Estimates for ideal, clean interfaces

With ML-estimated r²SCAN+rVV10, we obtain for a film of face-centered cubic rhodium(111) on trigonal CaMg2Sb2(0001) (remark: this method failed a lab check: work of separation) a work of separation of 2.19 J/m². Calculations on a film of NaCl-type gadolinium antimonide (100) on cubic cesium hexafluorogermanate (111) with ML-estimated r²SCAN+rVV10 (remark: this method failed a lab check: work of separation) yield a work of separation of 0.56 J/m². With ML-estimated r²SCAN+rVV10, we obtain for a film of titanium disilicide (111) [Fddd] on orthorhombic barium zinc fluoride (110) (remark: this method failed a lab check: work of separation) a work of separation of 0.73 J/m². With ML-estimated r²SCAN+rVV10, we obtain for a film of tetragonal CsAuCl3(112) on orthorhombic inverse perovskite Sr3SiO(100) a work of separation of 1.94 J/m². With ML-estimated r²SCAN+rVV10, we obtain for a film of rhombohedral CaMgC2O6(10-11) on rosiaite-type lead metaantimonate (11-20) a work of separation of 0.79 J/m². With ML-estimated r²SCAN+rVV10, we obtain for a film of β-ThCl4(001) on cubic xenon(100) a work of separation of 0.11 J/m². Calculations on P4/mmm MnIr(101) on P4/mbm Ta3B2(111) with ML-estimated r²SCAN+rVV10 yield a work of separation of 4.64 J/m². With ML-estimated r²SCAN+rVV10, we obtain for Pnma Nb2C(011) on Cmcm YGe3(010) a work of separation of 3.04 J/m². With ML-estimated r²SCAN+rVV10, we obtain for a film of α-CaF2(110) on trigonal selenium(10-10) a work of separation of 0.24 J/m². With ML-estimated r²SCAN+rVV10, we obtain for a film of tetragonal dizirconium silicide (001) on orthorhombic chromium sulfide bromide (001) (remark: this method failed a lab check: work of separation) a work of separation of 0.84 J/m². Calculations on a film of cubic niobium-germanium(100) on orthorhombic niobium monoboride (010) with ML-estimated r²SCAN+rVV10 yield a work of separation of 4.69 J/m². Calculations on F-43m AlP(100) on F-43m GaP(100) with ML-estimated r²SCAN+rVV10 yield a work of separation of 2.37 J/m². Calculations on a film of tetragonal Nb5Se4(100) on fcc copper(100) with ML-estimated r²SCAN+rVV10 yield a work of separation of 0.96 J/m². With ML-estimated r²SCAN+rVV10, we obtain for a film of L12 VRh3(110) on cubic scandium trialuminide (100) a work of separation of 4.8 J/m². Calculations on Sb(0001) on HfN(110) (rock salt structure) with ML-estimated r²SCAN+rVV10 (remark: this method has passed no lab check, and failed one on pairs that react) yield a work of separation of 1.55 J/m². Calculations on the lanthanum aluminate (10−10)/nickel(001) interface with ML-estimated r²SCAN+rVV10 (remark: this method failed a lab check: a work of adhesion's change between two substrates) yield a work of separation of 1.54 J/m². With ML-estimated r²SCAN+rVV10, we obtain for Pmmn Cu3Al(100) on I41/amd ZrSiO4(110) (remark: this method failed a lab check: work of separation) a work of separation of 0.93 J/m². With ML-estimated r²SCAN+rVV10, we obtain for a film of tetragonal zinc cyanamide (110) on cubic potassium magnesium fluoride (110) a work of separation of 0.56 J/m². Calculations on a film of orthorhombic Ir2Si(100) on cubic iridium(100) with ML-estimated r²SCAN+rVV10 yield a work of separation of 5.24 J/m². With ML-estimated r²SCAN+rVV10, we obtain for a film of B1 neodymium monosulfide (100) on cubic HfPdSn(100) (remark: this method failed a lab check: work of separation) a work of separation of 1.44 J/m². Calculations on a film of orthorhombic IrGe(001) on orthorhombic palladium monosilicide (101) with ML-estimated r²SCAN+rVV10 yield a work of separation of 2.56 J/m². Calculations on a film of hexagonal technetium(10-10) on hexagonal ruthenium(0001) with ML-estimated r²SCAN+rVV10 yield a work of separation of 5.2 J/m². With ML-estimated r²SCAN+rVV10, we obtain for P63mc InN(0001)A on R-3m Bi2Se3(0001) a work of separation of 0.96 J/m². With ML-estimated r²SCAN+rVV10, we obtain for a film of cubic TiW(100) [bcc (100)] on rhombohedral arsenic(0001) a work of separation of 2.82 J/m². With ML-estimated r²SCAN+rVV10, we obtain for a film of orthorhombic zirconium pentatelluride (010) on tetragonal niobium arsenide (103) a work of separation of 0.53 J/m². Calculations on Pm-3m Fe4N(111) on R-3m TlBiTe2(01-12) with ML-estimated r²SCAN+rVV10 (remark: this method failed a lab check: work of separation) yield a work of separation of 1.74 J/m². Calculations on I4/mmm HfH2(101) on Pm-3m BaSnO3(110) with ML-estimated r²SCAN+rVV10 (remark: this method failed a lab check: work of separation) yield a work of separation of 2.72 J/m². Calculations on a film of hexagonal niobium diboride (10-11) on cubic barium fluoride (110) with ML-estimated r²SCAN+rVV10 (remark: this method failed a lab check: work of separation) yield a work of separation of 0.87 J/m². Calculations on a film of orthorhombic Ta5B6(010) on hexagonal Ti2AlC(0001) with ML-estimated r²SCAN+rVV10 yield a work of separation of 5.72 J/m². Calculations on a film of hexagonal tungsten carbide (10-10) on FeB-type titanium monoboride (210) with ML-estimated r²SCAN+rVV10 yield a work of separation of 4.9 J/m². With ML-estimated r²SCAN+rVV10, we obtain for a film of cubic thorium mononitride (100) on full-Heusler Co2MnAl(100) a work of separation of 2.92 J/m². With ML-estimated r²SCAN+rVV10, we obtain for Fm-3m HoS(100) on Fd-3m YNi2(100) a work of separation of 1.94 J/m².